# Output of a DFT surrogate for real and hypothetical materials (not first-principles results)

We ran ML-r2SCAN on a learned potential's paths on B diffusion via vacancies in SiBIrPt (Cmcm) (path: the easiest) and found that its migration energy barrier is 1.70 eV. We ran ML-r2SCAN on a learned potential's paths on Pd diffusion via vacancies in La2Pd4GaSi (P-3m1) (path: the easiest) and found that its migration energy barrier is 1.09 eV. When interstitial Cs (Cs(i)) diffusion in CsHg5Cl11 (C2/m) (ion charge: 1, path: the easiest) is calculated with ML-r2SCAN+rVV10 on a learned potential's paths, the migration energy barrier is 0.56 eV. When Cu diffusion via vacancies in Cu3Sn (Cmcm) (path: the easiest) is calculated with ML-r2SCAN on a learned potential's paths, the migration energy barrier is 0.50 eV. When Ir diffusion via vacancies in TiIr3 (Fm-3m) (path: the easiest) is calculated with ML-r2SCAN on a learned potential's paths, the migration energy barrier is 2.65 eV. When S migration by the interstitial mechanism in Al3CrS6 (R3) (path: the easiest) is calculated with ML-r2SCAN on a learned potential's paths, the migration energy barrier is 0.53 eV. When interstitial Fe (Fe(i)) diffusion in HfFe2 (Fd-3m) (path: the easiest) is calculated with ML-r2SCAN on a learned potential's paths, the migration energy barrier is 0.55 eV. When S diffusion via vacancies in cubic spinel ZnAl2S4 (ion charge: -2, path: the easiest) is calculated with ML-r2SCAN on a learned potential's paths, the migration energy barrier is 1.38 eV.